{"compound": "intermetallic Cs4AgAu3", "space_group": "Pmm2, #25", "method": "ML-r2SCAN", "reflectance (650 nm) [%]": 30.0}
{"compound": "intermetallic Sc3Pt2Zn3", "space_group": "P-62m, #189", "method": "ML-r2SCAN", "reflectance (633 nm) [%]": 62.5}
{"compound": "LiHo4Co2Te4Mo5O30", "space_group": "P21/m, #11", "system": "at 300 kelvin", "method": "ML-r2SCAN+U", "lattice thermal diffusivity [mm²/s]": 0.92}
{"compound": "ZnInGaSe4", "space_group": "I-4", "method": "ML-r2SCAN+rVV10 and r2SCAN", "size of hydrostatic d [pC/N]": 0.03}
{"compound": "intermetallic Ba7Zn17Fe3", "space_group": "P1, #1", "method": "ML-r2SCAN+rVV10", "volume [Å³/atom]": 23.7}
{"compound": "YNi2", "space_group": "Fd-3m", "method": "ML-r2SCAN", "elastic constant (C12) [GPa]": 101}
{"compound": "barium manganese gallium fluoride (Ba4Mn11Ga3F41)", "space_group": "Pnma, #62", "method": "ML-r2SCAN+U", "largest atomic moment [μB]": 4.4}
{"compound": "Sr2Sb2O7", "space_group": "Imma, #74", "method": "ML-r2SCAN", "ionic permittivity": 9.7}